These calculated values have been blurred a little, so none is exact

monoclinic hafnia, migration of the palladium interstitial, neutral charge state | approximate DFT (r2SCAN) | (1 0 0) in-plane migration barrier: 2.68 eV